ML-HSE06 on a learned potential's paths gives Zr migration by the interstitial mechanism in MgZrO3 (Pnma) (charge: 2, path: the easiest) a migration barrier of 1.83 eV.
ML-r²SCAN on a learned potential's paths gives migration of the vanadium vacancy in Cs8Ba3CaV8O28 (P43, tetragonal) (ion charge: 2, path: the easiest) a migration barrier of 1.90 eV.
ML-r²SCAN+rVV10 on a learned potential's paths gives Mg interstitial migration in MgCd3Se4 (P-43m, cubic) (ion charge: 2, path: the easiest) a migration barrier of 0.88 eV.
ML-r²SCAN on a learned potential's paths predicts that migration of the Mn vacancy in MnPt (P4/mmm, tetragonal) (path: the easiest) has a migration barrier of 1.30 eV.